Estimated by a model fitted to DFT

According to surrogate hybrid DFT (HSE06), the (V$_\text{Al}$–V$_\text{Al}$) defect complex in wurtzite aluminum nitride (P6$_3$mc, hexagonal) (remark: shallow levels aren't counted) has a transition level above valence band (+2/+1) of 0.71 eV.
According to ML-hybrid DFT (HSE06), the (P$_\text{O}$–Si$_\text{Zr}$) defect complex in ordered Hf$_{0.5}$Zr$_{0.5}$O$_2$ (Pc, monoclinic) (an ordered alloy) (remark: shallow levels aren't counted) has a transition level above valence band (+7/+5) of 1.34 eV.
At the ML-predicted hybrid DFT (HSE06) level, interstitial Cl next to interstitial O in HfSiO4 (I41/amd) shows a binding energy (positive if they attract) (Cl_i(+1) + O_i(-2) → Cl_i–O_i(-1)) of 2.04 eV.
According to surrogate hybrid DFT (HSE06), the (C$_\text{Ti}$–Cr$_\text{i}$) defect complex in tetragonal strontium titanate (I4/mcm, tetragonal) (remark: shallow levels aren't counted) has a transition level above valence band (+1/0) of 3.08 eV.